Rough figures, taken from calculations and perturbed at random.

When the In0.375Ga0.625As0.375Sb0.625/Al0.4375Ga0.5625As0.125Sb0.875 interface grown on InAs(001) is treated with approximate HSE06+SOC, the valence band offset (In0.375Ga0.625As0.375Sb0.625 relative to Al0.4375Ga0.5625As0.125Sb0.875) is -0.10 eV.
For InP/Cd0.0625Mg0.9375Se on InP(110), approximate HSE06+SOC gives the valence band offset (InP relative to Cd0.0625Mg0.9375Se) as 1.5 eV.
The approximate HSE06+SOC functional places the valence band offset (GaAs relative to GaAs0.75Sb0.25) for GaAs/GaAs0.75Sb0.25 on GaAs(110) at about -0.19 eV.
Approximate HSE06+SOC predicts the valence band offset (AlAs0.5Sb0.5 relative to In0.4375Al0.5625As) for AlAs0.5Sb0.5/In0.4375Al0.5625As on InP(001) to be about 0.14 eV.
At the approximate HSE06+SOC level, the valence band offset (In0.8125Ga0.1875P relative to In0.875Al0.125P) for the Ga0.1875In0.8125P/Al0.125In0.875P interface grown on GaAs0.4375Sb0.5625(001) is -0.02 eV.
In the case of Hg0.1875Cd0.8125Te/MgTe on CdTe(001), the valence band offset (Hg0.1875Cd0.8125Te relative to MgTe) from approximate HSE06+SOC is 0.9 eV.
Checked the approximate HSE06+SOC valence band offset (Al0.25Ga0.75P0.1875Sb0.8125 relative to AlSb) for Al0.25Ga0.75P0.1875Sb0.8125/AlSb on GaSb(001) and got about 0.11 eV.
Note that the approximate HSE06+SOC valence band offset (Al0.3125Ga0.6875Sb relative to In0.125Ga0.875Sb) for the Ga0.6875Al0.3125Sb/Ga0.875In0.125Sb interface grown on GaSb(001) is -0.26 eV.
This section concerns the In0.375Al0.625As0.1875P0.8125/Al0.5In0.5P interface grown on GaAs(001), whose valence band offset (In0.375Al0.625As0.1875P0.8125 relative to In0.5Al0.5P) in approximate HSE06+SOC is about 0.04 eV.
When PbHfO3/Sr0.5Ca0.5Zr0.5Ti0.5O3 on SrZr0.75Ti0.25O3(001) is treated with approximate dielectric-dependent hybrid+SOC, the valence band offset (PbHfO3 relative to Sr0.5Ca0.5Zr0.5Ti0.5O3) is about 0.96 eV.
Entry for In0.4375Al0.1875Ga0.375As0.5Sb0.5/In0.9375Al0.0625As0.6875Sb0.3125 on InAs0.6875Sb0.3125(001): approximate HSE06+SOC valence band offset (In0.4375Al0.1875Ga0.375As0.5Sb0.5 relative to In0.9375Al0.0625As0.6875Sb0.3125) = 0.26 eV.
With the approximate HSE06+SOC functional, the valence band offset (InAs0.75P0.25 relative to In0.75Al0.25As) for the InP0.25As0.75/Al0.25In0.75As interface grown on InAs0.5625P0.4375(001) works out to -0.03 eV.
Approximate HSE06+SOC | In0.125Al0.375Ga0.5N/GaN on ZnO(0001) (remark: this method failed a lab check: barrier for holes) | valence band offset (In0.125Al0.375Ga0.5N relative to GaN) | 0.05 eV
We report the approximate HSE06+SOC valence band offset (InSb relative to InAs0.125Sb0.875) for the InSb/InSb0.875As0.125 interface grown on InAs0.25Sb0.75(001) (remark: a layer has next to no gap) as 0.3 eV.
For In0.25Ga0.75P/Hg0.125Zn0.875S0.6875Se0.3125 on GaAs(110), the valence band offset (In0.25Ga0.75P relative to Hg0.125Zn0.875S0.6875Se0.3125) expected from approximate HSE06+SOC is about 0.7 eV.
The entry for the ZnSe/In0.375Al0.4375Ga0.1875P interface grown on Ge(110) records the approximate HSE06+SOC valence band offset (ZnSe relative to In0.375Al0.4375Ga0.1875P) as about -0.3 eV.
For the AlSb0.5625P0.4375/GaAs interface grown on GaAs(001), the valence band offset (AlP0.4375Sb0.5625 relative to GaAs) at the approximate HSE06+SOC level of theory is 0.3 eV.
The value we adopt for the approximate HSE06+SOC valence band offset (Cd0.125Zn0.875O relative to ZnO) of the Zn0.875Cd0.125O/ZnO interface grown on ZnO(10−10) (remark: this method failed a lab check: barrier for holes) is -0.01 eV.
